Surrogate-model predictions

crystal; space group; case; method; remark; result
wurtzite gallium nitride; P6_3mc; complex of Ag incorporated on the Ga sublattice and a F interstitial; ML-predicted HSE06; shallow levels aren't counted; ε(+1/0) − Ev 0.43 eV
rutile germanium dioxide; -; complex of As incorporated on the Ge sublattice and C incorporated on the O sublattice; ML-estimated HSE06; shallow levels aren't counted; ε(+3/+1) − Ev 1.49 eV
quartz (silica); P3_221; complex of Ag incorporated on the Si sublattice and Re incorporated on the Si sublattice; ML-predicted HSE06; shallow levels aren't counted; ε(-2/-3) − Ev 6.72 eV
diamond-cubic germanium; Fd-3m; complex of substitutional Mg and substitutional Te; surrogate HSE06; -; association energy for p-type limit, EF = Ev (positive means attraction) 1.54 eV
ZB indium phosphide; -; complex of As incorporated on the In sublattice and C incorporated on the P sublattice; surrogate HSE06; -; association energy for As_In^{+2} + C_P^{-1} → (As_In-C_P)^{+1} (positive means attraction) 0.93 eV
diamond cubic Si; Fd-3m; interstitial O next to interstitial vanadium (V, which isn't a vacancy); estimated HSE06; shallow levels aren't counted; Ec − ε(+2/+1) 0.92 eV
hexagonal La2O3; P-3m1; P on O's site next to interstitial O; surrogate HSE06; shallow levels aren't counted; ε(+5/+3) − Ev 1.81 eV
3C-silicon carbide; -; complex of Be incorporated on the Si sublattice and Y incorporated on the Si sublattice; estimated HSE06; -; association energy for neutral pair from neutral constituents (positive means attraction) 1.3 eV
wurtzite AlN; P63mc; Ge on Al's site next to interstitial Li; ML-estimated HSE06; shallow levels aren't counted; ε(+2/0) − Ev 3.9 eV
rutile titanium dioxide; P4_2/mnm; complex of Fe incorporated on the Ti sublattice and a H interstitial; ML-predicted HSE06; -; association energy for Fermi level at the host's own trapped hole's level (positive means attraction) 0.05 eV
orthorhombic yttrium fluoride; Pnma; Ga_i migration, charge state +3; ML-predicted r²SCAN; -; migration barrier 1.58 eV
baddeleyite-type hafnium oxide; -; complex of Be incorporated on the Hf sublattice and a H interstitial; ML-HSE06; shallow levels aren't counted; ε(+1/-1) − Ev 1.12 eV
monoclinic gallium oxide; -; complex of Cl incorporated on the O sublattice and a N interstitial; surrogate HSE06; -; association energy for Cl_O^{+1} + N_i^{+2} → (Cl_O-N_i)^{+3} (positive means attraction) -1.49 eV
cubic yttrium oxide; Ia-3; complex of Be incorporated on the Y sublattice and a Cl interstitial; ML-HSE06; -; association energy for neutral pair from neutral constituents (positive means attraction) 2.25 eV
zinc telluride; F-43m; complex of F incorporated on the Te sublattice and a Te interstitial; ML-estimated HSE06; shallow levels aren't counted; Ec − ε(+1/-1) 0.85 eV
rock-salt titanium carbide; Fm-3m; vacancy-mediated Ru diffusion on the Ti sublattice; estimated r²SCAN; -; migration barrier 5.13 eV
MgO; Fm-3m; N migration by the interstitial mechanism, rock-salt, charge -3; ML-estimated r²SCAN; -; migration barrier 2.05 eV
HZO; Pc; complex of Lu incorporated on the Hf sublattice and Sb incorporated on the Zr sublattice, chemically ordered alloy; ML-estimated HSE06; -; association energy for Lu_Hf^{-1} + Sb_Zr^{-2} → (Lu_Hf-Sb_Zr)^{-3} (positive means attraction) -0.16 eV
zincite (zinc oxide); -; complex of I incorporated on the O sublattice and Sr incorporated on the Zn sublattice; estimated HSE06; -; association energy for I_O^{+2} + Sr_Zn^{0} + h⁺ → (I_O-Sr_Zn)^{+3} (positive means attraction) 0.25 eV
2H-MoS2; P63/mmc; C on Mo's site next to La on Mo's site; surrogate HSE06; -; association energy for neutral pair from neutral constituents (positive means attraction) 1.56 eV
orthorhombic nickel monosilicide; Pnma; vacancy-mediated Ti diffusion on the Si sublattice; ML-estimated r²SCAN; -; migration barrier 1.75 eV
zinc-blende SiGe; F-43m; Al on Ge's site next to Sb on Si's site, an ordered alloy; ML-HSE06; -; association energy for neutral pair from neutral constituents (positive means attraction) 1.67 eV
C54 titanium disilicide; Fddd; vacancy-mediated Cl diffusion on the Si sublattice; ML-r²SCAN; -; migration barrier 1.16 eV
α-alumina; R-3c; complex of Ga incorporated on the Al sublattice and Mo incorporated on the Al sublattice; ML-estimated HSE06; -; association energy for Ga_Al^{0} + Mo_Al^{-1} → (Ga_Al-Mo_Al)^{-1} (positive means attraction) 0.1 eV